Approximate values from a learned model for materials that may not exist (not simulated directly).

ML-r2SCAN run on (1 0 2) ZnInAsSe surface in I2_12_12_1 finished: ionisation energy = 5.42 eV
ML-r2SCAN+rVV10 run on Ti2CrMo2C2N in P1, neutral C-site vacancy (V_C), μ_C at the C-rich limit finished: ΔE_f = 1.44 eV
ML-r2SCAN+rVV10 with HSE06 band edges run on Fm-3m SrF2(110) on R-3m RbSmO2(10-14) (remark: 4f levels left out) finished: valence band lineup (SrF2 measured from RbSmO2) = -3.66 eV
ML-r2SCAN+rVV10 run on nickel manganese scandium selenide (Ni2MnScSe5) in Cmc2_1 finished: ΔH_f = -0.84 eV per atom
ML-r2SCAN+U run on sodium cobalt sulfide (Na3CoS7) in Cmce finished: electron effective mass m* = 2.13 m₀
ML-r2SCAN with HSE06's shift run on non-crystalline Ge20Si7As8Se65 (remark: a learned potential made the glass; this method failed a lab check) finished: estimated Tauc gap = 1.69 eV
ML-r2SCAN run on (SF6)(F2) in R-3 finished: electron effective mass m* = 5.2 m₀
ML-r2SCAN+rVV10 run on lead indium sulfide (Pb2In2S5) in Ima2 finished: effective mass of holes = 0.71 m₀
ML-r2SCAN+rVV10 run on potassium fluoride (100) [Fm-3m] on tantalum nitride (100) [Fm-3m] (remark: this method failed a lab check) finished: work of separation = 0.62 J m-2
an ML model of a dielectric-dependent hybrid+SOC run on BaSn0.25Ti0.75O3/Ba0.5Sr0.5Zr0.25Ti0.75O3 on SrTiO3(001) (remark: this method failed a lab check) finished: conduction band lineup (Ba0.5Sr0.5Zr0.25Ti0.75O3 measured from BaSn0.25Ti0.75O3) = 0.02 eV
ML-r2SCAN+rVV10 with HSE06 band edges run on indium fluoride (01-12) [R-3c]/Ba2OTe(001) [P4/nmm] stack, coincidence cell 2 finished: valence band lineup (InF3 measured from Ba2OTe) = -5.52 eV
ML-r2SCAN run on dysprosium nickel silicide (DyNi10Si2) in P4/nmm finished: resistivity ρ at 300 K = 29.1 μΩ-cm